Estimates from a network trained on simulations for materials that may not exist (not simulated directly):

When RuZrPt [P-62m] is calculated with ML-r2SCAN, the unscreened plasma energy (minimum over polarisation directions) is 3.05 eV.
We ran ML-r2SCAN on Pr2Zr7Zn19Ag7Pb [P3m1, No. 156] and found that its compressional wave velocity is 4.43 km s⁻¹.
When NaLaS2 [R-3m, No. 166] is calculated with ML-r2SCAN shifted to the HSE06 gap with spin–orbit coupling, the index of refraction for c-polarized light (589 nm) is 2.26.
We ran ML-r2SCAN+rVV10 on La(H2PO2)3·H2O [P-1, No. 2] and found that its effective hole mass for density of states calculations is 6.6 mₑ.
When Hf5GaPt6 [P4bm, No. 100] is calculated with ML-r2SCAN, the ω_p,max is 3.99 eV.
When Sn4O(PO4)2 [P21/c] is calculated with ML-r2SCAN, the lattice vibrational free energy at 200 K is 58.1 meV per atom.
We ran ML-r2SCAN on Ti2CuIr2RhAl2 [Cmc21, No. 36] and found that its spin polarization at the Fermi level is 14 %.
We ran ML-r2SCAN on the neutral O vacancy (V_O) in HfO(C2O4) [R-3m, No. 166] and found that its ΔM_tot per vacancy is 0.000 μ_B.